Y8In4CuSn3N (Immm) by ML-r2SCAN meta-GGA → plasma frequency ω_p 2.1 eV
trigonal CaI2(0001)/orthorhombic AlGaN2(010) [wurtzite (10-10)], fit 3 by ML-r2SCAN+rVV10 with HSE06 band edges → valence band offset E_v(CaI2) − E_v(AlGaN2) -0.4 eV
Hf3Be2Mo4O17 (P-4), temperature: 300 by ML-r2SCAN meta-GGA → average LTC at 300 K excluding isotope scattering, from r2SCAN Boltzmann transport calculations 6 W m-1 K-1
Hf2Al(211) surface (No. 140) by ML-r2SCAN meta-GGA → surface energy σ 2.0 J/m^2
Ge6InBi (No. 38) by ML-r2SCAN meta-GGA → B_0 56 GPa
bcc Nb(110) on top of hexagonal Na3As(10-11) by ML-r2SCAN+rVV10 with HSE06 band edges (remark: this method failed a lab check) → barrier height Φ_Bn -0.4 eV
C16H13NO4Se (No. 2) by ML-r2SCAN+rVV10 → estimated electronic band gap 2.6 eV
Fr3H5PtKr (No. 148), T = 300 K by ML-r2SCAN+rVV10 → κ_lat without phonon-isotope scattering 0.6 W m-1 K-1
NiAl(110) contact to 1L-GaTe by ML-r2SCAN+rVV10 with HSE06 band edges (remark: this method failed a lab check) → barrier height Φ_Bn 0.6 eV
Pd6PtZn2 (No. 65) by ML-r2SCAN meta-GGA → plasma frequency ω_p 4.7 eV
Y0.5Bi0.5ScO3/CaSnO3 on LaYO3(001) by an ML model of a dielectric-dependent hybrid+SOC (remark: this method failed a lab check) → valence band offset E_v(Y0.5Bi0.5ScO3) − E_v(CaSnO3) 1.3 eV
BaMg2As2 (Pnma), O on As's site by ML-HSE06 hybrid DFT (remark: further charges may be stable) → (0/1-) thermodynamic transition level above the valence band edge 1.6 eV